Surrogate-model predictions

According to ML-predicted r2SCAN+rVV10, Sn(110) [I4_1/amd] on Gd3BiO3(001) [C2/m] (remark: this method failed a lab check: work of separation) has a work of separation of 0.83 J m⁻².

At the ML-predicted r2SCAN+rVV10 level, I-42d CuInSe2(101) on Pm-3m BaSnO3(110) shows a work of separation of 0.89 J m⁻².

According to ML-predicted r2SCAN+rVV10, Pd(111) [Fm-3m] on HfS3(001) [P2_1/m] (remark: this method failed a lab check: work of separation) has a work of separation of 1.28 J m⁻².

According to ML-predicted r2SCAN+rVV10, I4/mcm V5Si3(110) on I4/mcm Mo5Si3(110) has a work of separation of 5.91 J m⁻².

At the ML-predicted r2SCAN+rVV10 level, Pm-3m ZrRh3(100) on I4/mmm WSi2(110) shows a work of separation of 5.01 J m⁻².

At the ML-predicted r2SCAN+rVV10 level, P63mc InN(11-20) on Pnnm RuP2(101) shows a work of separation of 2.92 J m⁻².

According to ML-predicted r2SCAN+rVV10, Ca4P2O(001) [I4/mmm] on KLaS2(10-14) [R-3m] has a work of separation of 1.16 J m⁻².

At the ML-predicted r2SCAN+rVV10 level, P63/mmc ZrNi3(10-11) on P63/mmc K3Sb(10-10) (remark: this method failed a lab check: work of separation) shows a work of separation of 1.21 J m⁻².

According to ML-predicted r2SCAN+rVV10, V6Si5(110) [Ibam] on HfGeO4(103) [I4_1/a] (remark: this method failed a lab check: work of separation) has a work of separation of 2.41 J m⁻².

According to ML-predicted r2SCAN+rVV10, Mo3Ge(111) [Pm-3n] on NiAs(10-11) [P6_3/mmc] has a work of separation of 4.03 J m⁻².

At the ML-predicted r2SCAN+rVV10 level, CaZrO3(100) [Pnma] on CuBSe2(101) [I-42d] shows a work of separation of 1.07 J m⁻².

According to ML-predicted r2SCAN+rVV10, VN(100) [Fm-3m] on LuNiSb(100) [F-43m] (remark: this method failed a lab check: work of separation) has a work of separation of 1.78 J m⁻².

According to ML-predicted r2SCAN+rVV10, YGe(010) [Cmcm] on Ru(0001) [P6_3/mmc] has a work of separation of 3.52 J m⁻².

At the ML-predicted r2SCAN+rVV10 level, ScGe(001) [Cmcm] on NbSe2(0001) [P6_3/mmc] shows a work of separation of 1.28 J m⁻².

According to ML-predicted r2SCAN+rVV10, RuO2(100) [P4_2/mnm] on BiGaO3(001) [Pcca] (remark: this method failed a lab check: work of separation) has a work of separation of 1.16 J m⁻².

According to ML-predicted r2SCAN+rVV10, Pm-3m TbHg(100) on Fm-3m Cu(110) has a work of separation of 3.13 J m⁻².

According to ML-predicted r2SCAN+rVV10, LiTa3O8(010) [C2/c] on ZnO(10-10) [P6_3mc] has a work of separation of 1.73 J m⁻².

According to ML-predicted r2SCAN+rVV10, YSi2(001) [I4_1/amd] on Pt(111) [Fm-3m] has a work of separation of 4.41 J m⁻².

According to ML-predicted r2SCAN+rVV10, a film of Ni(001) on B-terminated TiB2(0001) (remark: this method has passed no lab check, and failed one on pairs that react) has a work of separation of 5.67 J m⁻².

At the ML-predicted r2SCAN+rVV10 level, I-4 Ni3P(110) on R-3m CuGaO2(01-12) (remark: this method failed a lab check: work of separation) shows a work of separation of 1.21 J m⁻².

According to ML-predicted r2SCAN+rVV10, R-3c LaCuO3(01-12) on P21/c Sr2B2O5(001) (remark: this method failed a lab check: work of separation) has a work of separation of 0.85 J m⁻².

According to ML-predicted r2SCAN+rVV10, I4/mcm Ta2B(101) on Fm-3m ZrC(100) has a work of separation of 3.29 J m⁻².

At the ML-predicted r2SCAN+rVV10 level, P4/mmm PdHg(101) on P-3m1 Ni2In3(01-11) shows a work of separation of 1.9 J m⁻².

At the ML-predicted r2SCAN+rVV10 level, Cc Cu2SiSe3(010) on Pnma PrScO3(100) shows a work of separation of 1.33 J m⁻².

According to ML-predicted r2SCAN+rVV10, Er2O2Se(0001) [P-3m1] on InS(010) [Pnnm] has a work of separation of 0.91 J m⁻².

At the ML-predicted r2SCAN+rVV10 level, FeAl3Si2(110) [Pbcn] on K2MgH4(001) [I4/mmm] (remark: this method failed a lab check: work of separation) shows a work of separation of 0.68 J m⁻².

At the ML-predicted r2SCAN+rVV10 level, KF(100) [Fm-3m] on MgF2(110) [P4_2/mnm] shows a work of separation of 0.56 J m⁻².

At the ML-predicted r2SCAN+rVV10 level, Sb2Te(0001) [P-3m1] on CoGe2(201) [Cmce] shows a work of separation of 0.97 J m⁻².

At the ML-predicted r2SCAN+rVV10 level, P4/nmm TaMoN(001) on I4/mmm MoSi2(001) shows a work of separation of 3.27 J m⁻².

At the ML-predicted r2SCAN+rVV10 level, Pd7Se2(001) [P2_1/c] on Hf3Ge(100) [P4_2/n] shows a work of separation of 4.29 J m⁻².

According to ML-predicted r2SCAN+rVV10, ZrIr3(100) [Pm-3m] on GaP(110) [F-43m] (remark: this method failed a lab check: work of separation) has a work of separation of 4.04 J m⁻².

According to ML-predicted r2SCAN+rVV10, a film of Sb(0001) on Mg-terminated KMgF3(001) (remark: this method failed a lab check: a work of adhesion's change between two substrates) has a work of separation of 0.22 J m⁻².